Machine-learning estimates, not calculations

Compound & Method & Remark & W_sep [J/m2] \\
\hline
ditungsten boride (101) [I4/mcm]/Gd2BiO2(103) [I4/mmm] & ML-predicted r²SCAN+rVV10 & - & 2.7 \\
copper(110) [Fm-3m]/barium bismuthate (010) [C2/m] & ML-predicted r²SCAN+rVV10 & this method failed a lab check: work of separation & 2 \\
LaMg3(111) [Fm-3m]/MgPd(100) [Pm-3m] & ML-predicted r²SCAN+rVV10 & - & 3.1 \\
Fe3Al2Si4(001) [Cmcm]/zinc monoantimonide (010) [Pbca] & ML-predicted r²SCAN+rVV10 & this method failed a lab check: work of separation & 1.8 \\
P63/mmc PdTe(10-10) on Pm-3m RuAl(111) & ML-predicted r²SCAN+rVV10 & - & 3 \\
I-43d Sc4C3(110) on I-42m Cu2ZnGeS4(110) & ML-predicted r²SCAN+rVV10 & - & 3 \\
tellurium(10-10) [P3121]/zinc gallate (100) [Fd-3m] & ML-predicted r²SCAN+rVV10 & - & 0.5 \\
ScPt3(100) [Pm-3m]/HfRu(100) [Pm-3m] & ML-predicted r²SCAN+rVV10 & - & 5.7 \\
praseodymium dihydride (110) [Fm-3m]/Ir2Si(001) [Pnma] & ML-predicted r²SCAN+rVV10 & - & 3.2 \\
platinum(100) [Fm-3m]/SrZnF4(001) [I41/a] & ML-predicted r²SCAN+rVV10 & this method failed a lab check: work of separation & 0.5 \\
TmTl(110) [Pm-3m]/nickel disilicide (110) [Fm-3m] & ML-predicted r²SCAN+rVV10 & - & 2.6 \\
tantalum carbide (100) [Fm-3m]/CsS(011) [Immm] & ML-predicted r²SCAN+rVV10 & this method failed a lab check: work of separation & 0.4 \\
P63/mmc Tl(0001) on Im-3m Li(100) & ML-predicted r²SCAN+rVV10 & - & 1.1 \\
ScRh3(100) [Pm-3m]/ZrPtGe(100) [Pnma] & ML-predicted r²SCAN+rVV10 & - & 5 \\
AuZn(110) [Pm-3m]/dititanium carbide (110) [Fd-3m] & ML-predicted r²SCAN+rVV10 & - & 3.8 \\
Ti4O5(100) [I4/m]/tantalum carbide (100) [Fm-3m] & ML-predicted r²SCAN+rVV10 & - & 2 \\
ruthenium(0001)/W5Si3-structured pentatungsten trisilicide (101) interface & ML-predicted r²SCAN+rVV10 & this method has passed no lab check, and failed one on pairs that react & 5.4 \\
Pm-3m Ti3AlC(100) on R-3m PtCoO2(01-12) & ML-predicted r²SCAN+rVV10 & - & 3.7 \\
tantalum arsenide (001) [I41md]/TiRe(110) [Pm-3m] & ML-predicted r²SCAN+rVV10 & - & 5 \\
Pm-3m TiRu(100) on P42/nmc ZrO2(100) & ML-predicted r²SCAN+rVV10 & this method failed a lab check: work of separation & 2.3 \\
P6/mmm BaAg5(0001) on Pm-3n Mo3Ga(110) & ML-predicted r²SCAN+rVV10 & - & 2.6 \\
Nb4N5(100) [I4/m]/thallium(10-11) [P63/mmc] & ML-predicted r²SCAN+rVV10 & - & 1.1 \\
nickel(II) sulfide (10-11) [R3m]/tantalum diboride (10-11) [P6/mmm] & ML-predicted r²SCAN+rVV10 & - & 2.1 \\
niobium-germanium(111) [Pm-3n]/yttrium iodide (0001) [R-3] & ML-predicted r²SCAN+rVV10 & this method failed a lab check: work of separation & 0.7 \\